Machine-learning estimates for known or invented materials:

Within ML-DFT-r2SCAN, the a-SiO2/a-HfO2 interface with Ba–Zr oxide interlayer (cation ratio 50:50, total cation dose 10.9×10¹⁴ cm⁻²) (remark: a learned potential made the glass; this method failed a lab check; the HfO2 is largely crystalline) is found to have a Vt shift of -0.860 V.

Within ML-r2SCAN+rVV10 with HSE06 band edges, HfN (100) (Fm-3m) on HgI2 (001) (P42/nmc) (remark: this method failed a lab check) is found to have an n-SBH of 0.11 eV.

Within ML-r2SCAN+rVV10, the neutral selenium vacancy (Vac_Se) in SrV2Se4 (space group Pm) (Se-rich) is found to have an E_form of 2.72 eV.

An oxygen interstitial (O_i) in Ba2AuO2Br (space group R-3m) was studied in ML-DD-RSH-CAM (remark: further charges may be stable), where its acceptor level (1−/0) above Ev equals 2.99 eV.